A fitted model's guesses (not simulated directly)

When Cs6CaTl2PbCl16 (Fm-3m) is calculated with ML-r2SCAN meta-GGA, the bulk modulus is 20.2 GPa.
We ran ML-HSE06 hybrid DFT on the point defect Fe_Hf in ordered CaHf0.5Ti0.5O3 (P4mm) (remark: further charges may be stable) and found that its acceptor level (-1/0) above Ev is 0.87 eV.
We ran ML-r2SCAN meta-GGA on the (112) surface of LaMn3AlN4 (Pmm2) and found that its surface formation energy is 1.33 J/m².
When 2L-PbF4 is calculated with ML-r²SCAN+rVV10 (remark: this method failed a lab check), the separation work is 0.437 J/m².
When the (Ge_Ra + Ra_Ge) defect complex in RaGe7Te8 (R3m) (charge: 0) is calculated with ML-r²SCAN+rVV10, the energy cost of swapping two nearby atoms is 0.49 eV.
When CaSnP4O12 (C2/c) is calculated with ML-r²SCAN, without spin-orbit coupling, averaged at 300 K, over all directions, the average effective mass of holes is 5.3 m0.
We ran ML-r²SCAN+rVV10 with HSE06 band edges on tetragonal RbAgO(110) on hexagonal WSe2(0001) and found that its valence-band offset (RbAgO minus WSe2) is 0.28 eV.
We ran ML-r²SCAN+rVV10 with HSE06 band edges on the Al(111)/Ca-ended orthorhombic perovskite-type CaTiO3(010) interface and found that its Ec − EF at the interface is 0.21 eV.
When the Ta(111)/1L PdS2 contact is calculated with ML-r²SCAN+rVV10 with HSE06 band edges (remark: this method failed a lab check), the Ec − EF at the interface is 1.42 eV.
We ran ML-r²SCAN+rVV10 on calcium chromium carbide (CaCrC) (P4/nmm) and found that its E_form is -0.06 eV/atom.
When the (131) surface of scandium titanium carbide (Sc5TiC4) (C2/m) is calculated with ML-r2SCAN meta-GGA, the WF is 3.36 eV.
When melt-quenched amorphous Al-Si-O-N (cation ratio Al:Si = 52:48, N/(N+O) = 0.48) is calculated with ML-r2SCAN meta-GGA (remark: a learned potential made the glass), the static dielectric constant is 8.3.
We ran ML-r²SCAN+rVV10 with HSE06 band edges on cubic MgSe(100) on cubic BaSnO3(110) and found that its valence-band offset (MgSe minus BaSnO3) is 2.39 eV.
We ran ML-RPBE on the (0001) surface of scandium oxide (Sc2O3) (P-3m1) and found that its DFT (RPBE) adsorption energy for N* is 2.68 eV.
When ScBeCF (P63mc) is calculated with ML-r2SCAN meta-GGA, the static relative permittivity is 17.7.
When Al3Zn intermetallic (Pm-3m) is calculated with ML-r2SCAN meta-GGA, the direction-averaged coefficient of linear thermal expansion (CLTE) at 300 K is 20.3 ppm/K.
We ran ML-HSE06 hybrid DFT on Be7Al8TcSi8N24 (P1) and found that its estimated energy gap is 2.19 eV.
When amorphous Zn62Sn21P17 oxide is calculated with ML-r²SCAN+rVV10 (remark: a learned potential made the glass), the elastic modulus is 93 GPa.
We ran ML-r²SCAN+rVV10 with HSE06 band edges on the hexagonal MgB2(10-11)/hexagonal Sr3GaN3(0001) interface (remark: this method failed a lab check) and found that its Ec − EF at the interface is -0.59 eV.
When PrLuSe3 (Cmcm) is calculated with ML-r2SCAN meta-GGA (remark: without LO-TO splitting), the highest-frequency Γ mode without LO–TO splitting is 220 cm^-1.
We ran ML-r²SCAN+rVV10 on the (10-1) surface of BaEuSb4 (Pm) and found that its surface formation energy is 0.59 J/m².
We ran ML-r2SCAN meta-GGA on amorphous W20Se80 (remark: a learned potential made the glass) and found that its static dielectric constant is 10.4.
When Rb2CaTi10O22 (Cm) is calculated with ML-r²SCANh, the high-frequency dielectric constant ε∞ is 4.45.
When orthorhombic Sr2Si(100) on orthorhombic Sr3Sn2O7(100) is calculated with ML-r²SCAN+rVV10 with HSE06 band edges, the valence-band offset (Sr2Si minus Sr3Sn2O7) is 3.82 eV.